Machine-learning estimates, not calculations

Calculations on an In(La)-In(La) pair in hexagonal La2O3 with surrogate HSE06 (remark: shallow levels aren't counted) yield a (0/2-) charge transition level below the CBM of 0.67 eV.
With ML-predicted HSE06, we obtain for P on Hf's site next to interstitial O in monoclinic HfO2 (P21/c) (remark: shallow levels aren't counted) a (2+/1+) charge transition level below the CBM of 4.79 eV.
With ML-predicted HSE06, we obtain for Ni on Zr's site next to a vacancy of Si in ZrSiO4 (I41/amd) (remark: shallow levels aren't counted) a (1-/2-) charge transition level below the CBM of 4.22 eV.